Surrogate-model predictions

{"formula": "4H-SiC", "sg": "P63mc", "case": "Ga substituting for Si next to Ni in place of one C atom", "xc": "ML-estimated HSE06", "remark": "shallow levels aren't counted", "ε(-1/-2) referenced to the valence band edge [eV]": 2.6}
{"formula": "polar orthorhombic HfO2", "sg": "Pca21", "case": "V_Hf-K_i complex", "xc": "estimated HSE06", "remark": "shallow levels aren't counted", "thermodynamic +1/-1 level above the valence band [eV]": 1.46}
{"formula": "HfZrO4", "sg": "Pc", "case": "one Zn atom in place of a host Hf atom next to an interstitial H atom, an ordered alloy", "xc": "ML-estimated HSE06", "binding energy of the -1 complex [eV]": 0.98}
{"formula": "wurtzite AlN", "case": "interstitially diffusing Mo, q = +3", "xc": "estimated r2SCAN", "kinetic barrier to long-range diffusion [eV]": 2.1}
{"formula": "α-Al2O3", "sg": "R-3c", "case": "F interstitial as a nearest neighbour of one Br atom in place of a host O atom", "xc": "estimated HSE06", "complex binding energy, Br_O(+1) + F_i(0) → Br_O–F_i(+1) [eV]": 0.67}
{"formula": "wurtzite GaN", "sg": "P63mc", "case": "single Sc atom replacing Ga as a nearest neighbour of the Se-on-N substitution", "xc": "estimated HSE06", "complex binding energy with E_F at mid-gap [eV]": -0.03}